film of LiOH(001) (P4/nmm) on Y₂Ti₂O₇(110) (Fd3̄m) | ML-r2SCAN+rVV10 (remark: this method failed a lab check) | work of separation 0.66 J/m²
P42/mnm TaO2(100) on I-42d CuInTe2(110) | ML-r2SCAN+rVV10 (remark: this method failed a lab check) | work of separation 0.54 J/m²
silicon (Si) (No. 63), point defect As_{Si} | ML-HSE06 (remark: further charges may be stable) | transition level above valence band (+1/0) 1.02 eV
HfMgLa₂O₆ (No. 14), temperature: 300 | ML-r2SCAN | mean lattice thermal conductivity with one isotope of each element at 300 K by the Boltzmann equation in r2SCAN 3.9 W/(m K)
Bi(0001)/YAlO₃(001) (orthorhombic perovskite structure) | ML-r2SCAN+rVV10 with HSE06 band edges | electron barrier 3.82 eV
lead metaborate (PbB₂O₄) (No. 14), O vacancy hopping, ion charge: -2, path: the easiest | ML-r2SCAN on a learned potential's paths | migration barrier 0.79 eV
SiWOx glass (Si:W = 78:22) | ML-r2SCAN with HSE06's shift (remark: a learned potential made the glass; this method failed a lab check) | predicted Tauc gap 4.68 eV
ordered Mg₀.₅Cd₀.₅S (No. 8) | ML-r2SCAN | hole mass 1.19 m_e
VAgO₂F₂ (No. 4), point defect N_{O}, in the growth that favours it most | ML-r2SCAN with HSE06 band edges (remark: further charges may be stable) | formation energy with Fermi level in mid gap 3.82 eV
interface of GaAs₀.₄₃₇₅P₀.₅₆₂₅ with Al₀.₁₈₇₅Ga₀.₈₁₂₅As₀.₅P₀.₅, (001) orientation, at the in-plane lattice constant of Si₀.₀₃₁₂₅Ge₀.₉₆₈₇₅ | ML-HSE06+SOC (remark: this method failed a lab check) | electron barrier from the first layer into the second -0.01 eV
InSc₃Fe₃Ba₃O₁₂ (No. 23) | ML-r2SCAN | mean electron mass 0.80 m_e
Li4FeBi2 (R-3m) | ML-r2SCAN, quasi-harmonic to first order | mean linear thermal expansion at 300 K by r2SCAN 28.7 10⁻⁶/K
Im-3 CoSb3(110) on Pnma LaYO3(100) | ML-r2SCAN+rVV10 with HSE06 band edges | valence offset (film less substrate) 3.12 eV
TiGdNaO₄ (No. 129), (001) slab | ML-r2SCAN | surface energy 0.58 J/m2
amorphous N84B11Ca5 oxynitride with 55% N | ML-r2SCAN+rVV10 (remark: a learned potential made the glass) | formation energy -0.83 eV/atom
interface of In₀.₀₆₂₅Al₀.₂₅Ga₀.₆₈₇₅N with In₀.₃₇₅Al₀.₁₈₇₅Ga₀.₄₃₇₅N, (0001) orientation, at the in-plane lattice constant of Mg₀.₀₆₂₅Zn₀.₉₃₇₅O | ML-HSE06+SOC (remark: this method failed a lab check) | hole barrier from the first layer into the second -0.28 eV
Y2Ni3PtP4 (P-4m2) | ML-r2SCAN | predicted band gap 0.00 eV
Pt(001)/MoN(0001) (δ-MoN structure) | ML-r2SCAN+rVV10 (remark: this method failed a lab check) | work of separation 3.30 J/m²
In₃FeAlBa (No. 51), In–Al antisite pair, charge: 0 | ML-r2SCAN | energy to exchange two nearby atoms 0.18 eV
Rb₂TeI₄Br₂ (No. 12) | ML-r2SCAN+rVV10 | shear modulus 6.0 GPa
CaLi₂I₄ (No. 91), at 300 K | ML-r2SCAN | isotopically pure lattice thermal conductivity 0.62 W/(m K)
OsSbTe (P21/c) | ML-r2SCAN and r2SCAN+rVV10 | static permittivity 25.2
Zr₅K₄O₁₂ (No. 164), (101̄1) slab | ML-r2SCAN+rVV10 | ionization energy 4.96 eV
amorphous Sb90Al10 oxide | ML-r2SCAN (remark: a learned potential made the glass) | formation energy -1.88 eV/atom
LaCuO2 (R-3m), Br on O's site, in the growth that favours it most | ML-r2SCAN with HSE06 band edges (remark: further charges may be stable) | formation energy with Fermi level in mid gap 2.35 eV
Ag–Al–Te glass (29 at.% Ag, 11 at.% Al and 60 at.% Te) | ML-r2SCAN+rVV10 (remark: a learned potential made the glass) | formation energy -0.12 eV/atom
Cs₂GeSe₃ (No. 12) | ML-r2SCAN+rVV10, quasi-harmonic to first order | mean linear thermal expansion at 300 K by r2SCAN 28.1 10⁻⁶/K
silicon magnesium oxynitride glass (Si₀.₇₈Mg₀.₂₂O₀.₉₀₉N₀.₅₈₁) | ML-r2SCAN (remark: a learned potential made the glass) | formation energy -2.12 eV/atom
Bi₂Ca₄O₉ (No. 155) | ML-r2SCAN | mean electron mass 0.57 m_e
BaBiAsO6 (P312) | ML-r2SCAN | predicted band gap 2.21 eV
MnCsICl₂ (No. 11) | ML-r2SCAN+U+rVV10 | mean electron mass 7.9 m_e
Bi₀.₆₄Ge₀.₃₆Ox glass | ML-r2SCAN+rVV10 (remark: a learned potential made the glass) | Young's modulus 50.1 GPa